Estimates from a network trained on simulations for known or invented materials (not calculations).

With ML-r2SCAN with HSE06 band edges, we obtain for a H interstitial defect (H_{i}) in strontium thiocyanate [C2/c] (remark: further charges may be stable) an acceptor level (0/-1) above E_v of 2.64 eV.
With ML-r2SCAN with HSE06 band edges, we obtain for substitutional Sb on the S site (SbS) in ruthenium disulfide [Pnnm] (remark: further charges may be stable) an acceptor level (0/-1) above E_v of 0.36 eV.
With ML-HSE06 hybrid DFT, we obtain for H vacancy in HgSrGaH3 [P63/mmc] (remark: further charges may be stable) an acceptor level (0/-1) above E_v of 1.03 eV.
Calculations on interstitial H in Cu3NbTe4 [P-43m] with ML-r2SCAN+rVV10 with HSE06 band edges (remark: further charges may be stable) yield an acceptor level (0/-1) above E_v of 0.82 eV.
Calculations on F on S's site in PtS2 [R-3m] with ML-r2SCAN+rVV10 with HSE06 band edges (remark: further charges may be stable) yield an acceptor level (0/-1) above E_v of 1.66 eV.
Calculations on a Se-on-Si antisite (SeSi) in Ag2SiSe3 [Cc] with ML-HSE06 hybrid DFT (remark: further charges may be stable) yield an acceptor level (0/-1) above E_v of 0.90 eV.
With ML-r2SCAN+rVV10 with HSE06 band edges, we obtain for substitutional N on the Te site (NTe) in SbSiTe3 [R-3] (remark: further charges may be stable) an acceptor level (0/-1) above E_v of 0.00 eV.
With ML-r2SCAN with HSE06 band edges, we obtain for F on S's site in Zn4BeS5 [I-4m2] (remark: further charges may be stable) an acceptor level (0/-1) above E_v of 2.47 eV.
Calculations on substitutional N on the O site (NO) in Ca2Ge7O16 [P-4b2] with ML-r2SCAN with HSE06 band edges (remark: further charges may be stable) yield an acceptor level (0/-1) above E_v of 2.55 eV.
With ML-HSE06 hybrid DFT, we obtain for substitutional Li on the Be site (LiBe) in ZnBeTe2 [Pmn21] (remark: further charges may be stable) an acceptor level (0/-1) above E_v of 0.03 eV.
With ML-HSE06 hybrid DFT, we obtain for substitutional vanadium on the Al site in ordered In0.75Al0.25Sb [P-43m] (remark: further charges may be stable) an acceptor level (0/-1) above E_v of 0.68 eV.
With ML-r2SCAN+rVV10 with HSE06 band edges, we obtain for substitutional F on the S site (FS) in CsRbSiS3 [C2/m] (remark: further charges may be stable) an acceptor level (0/-1) above E_v of 2.90 eV.